Within ML-r2SCAN, Li4Co3Ge4 [No. 71] is found to have a reflectance at the dip of 38.8 %. Zn5SrIn3 [P63/mcm] was studied in ML-r2SCAN, where its reflectance at the dip equals 74.9 %.